compound; symmetry; theory; threshold energy for direct absorption of 10 per micrometer [eV]
Mo₄Bi₃As₃Te₈; #143; ML-r2SCAN+rVV10 shifted to the HSE06 gap; 1.50
NaCl; #225; ML-r2SCAN shifted to the HSE06 gap + SOC; 7.23
Cu4CoGe2S7; C2; ML-r2SCAN shifted to the HSE06 gap; 1.96
C₉H₃Mn₂FO₆; #15; ML-r2SCAN+rVV10 shifted to the HSE06 gap; 4.47
C₄H₁₀SeTe; #14; ML-r2SCAN+rVV10 shifted to the HSE06 gap; 4.07
GaScSrO₄; #119; ML-r2SCAN shifted to the HSE06 gap; 6.00
LiH7C11O4; Fdd2; ML-r2SCAN+rVV10 shifted to the HSE06 gap; 3.71
YLaBi₂O₆; #87; ML-r2SCAN shifted to the HSE06 gap; 4.21
LiAt; #225; ML-r2SCAN shifted to the HSE06 gap + SOC; 4.16
SiP₄O₁₂; #15; ML-r2SCAN shifted to the HSE06 gap; 9.48
BaSi₂H₄C₂F₁₀; #22; ML-r2SCAN+rVV10 shifted to the HSE06 gap; 9.31
CoSbSe; #61; ML-r2SCAN+rVV10 shifted to the HSE06 gap; 1.61
WZnCa₂N₄; #31; ML-r2SCAN shifted to the HSE06 gap; 4.09
C₁₄H₁₀N₆O₄Pb; #9; ML-r2SCAN+rVV10 shifted to the HSE06 gap; 4.20
C₁₃H₉ClAl₂O₄; #15; ML-r2SCAN+rVV10 shifted to the HSE06 gap; 4.57
RhCsBr₃; #15; ML-r2SCAN+U+rVV10 shifted to the HSE06 gap; 2.87